ML-r²SCAN with HSE06 band edges gives a missing O atom (VO) in hexagonal La3MgAlO7 [No. 173] (remark: further charges may be stable) a transition level above valence band (+1/0) of 4.41 eV.
ML-r²SCAN+rVV10 with HSE06 band edges predicts that I on O's site in PrOF [P4/nmm] (remark: further charges may be stable; 4f levels left out) has a transition level above valence band (+1/0) of 5.14 eV.
ML-DD-RSH-CAM predicts that a Zr-for-Y substitution (ZrY) in cubic Y3Cu3Sb4 [No. 220] (remark: further charges may be stable) has a transition level above valence band (+1/0) of 0.54 eV.
ML-r²SCAN+rVV10 with HSE06 band edges gives an In-for-S substitution (InS) in hexagonal titanium disulfide (TiS2) [No. 194] (remark: further charges may be stable) a transition level above valence band (+1/0) of 0.60 eV.
ML-r²SCAN with HSE06 band edges gives Fe on K's site in K9Na2B3Sb6P30 [P21/c] (remark: further charges may be stable) a transition level above valence band (+1/0) of 0.84 eV.
ML-r²SCAN with HSE06 band edges gives a Sr self-interstitial (Sr_i) in hexagonal SrAgP [No. 194] (remark: further charges may be stable) a transition level above valence band (+1/0) of 0.76 eV.
ML-r²SCAN with HSE06 band edges predicts that Zr on Y's site in Y3PN4 [R3m] (remark: further charges may be stable) has a transition level above valence band (+1/0) of 1.34 eV.
ML-HSE06 gives a F-for-O substitution (FO) in orthorhombic phosphorus pentoxide (P2O5) [No. 19] (remark: further charges may be stable) a transition level above valence band (+1/0) of 4.74 eV.
ML-r²SCAN with HSE06 band edges predicts that the H interstitial (H_i) in trigonal MgZn2N2 [No. 164] (remark: further charges may be stable) has a transition level above valence band (+1/0) of 1.42 eV.
ML-HSE06 gives I on S's site in IrSbS [Pbca] (remark: further charges may be stable) a transition level above valence band (+1/0) of 1.88 eV.
ML-r²SCAN with HSE06 band edges gives a Cr-for-Ba substitution (CrBa) in monoclinic Ba2MgGa2P4 [No. 12] (remark: further charges may be stable) a transition level above valence band (+1/0) of 0.29 eV.
ML-r²SCAN+rVV10 with HSE06 band edges predicts that Nd on Pd's site in Li2PdS2 [Immm] (remark: further charges may be stable; 4f levels left out) has a transition level above valence band (+1/0) of 1.61 eV.
ML-r²SCAN with HSE06 band edges predicts that a missing Mo atom (VMo) in rhombohedral Ba2Mo7O16 [No. 148] (remark: further charges may be stable) has a transition level above valence band (+1/0) of 0.75 eV.
ML-HSE06 predicts that an O self-interstitial (O_i) in monoclinic Ba5CaO6 [No. 12] (remark: further charges may be stable) has a transition level above valence band (+1/0) of 0.13 eV.
ML-HSE06 predicts that N vacancy in Y4N2Te3 [P3] (remark: further charges may be stable) has a transition level above valence band (+1/0) of 1.69 eV.
ML-r²SCAN+rVV10 with HSE06 band edges predicts that Cl on S's site in GeS2 [Fdd2] (remark: further charges may be stable) has a transition level above valence band (+1/0) of 1.95 eV.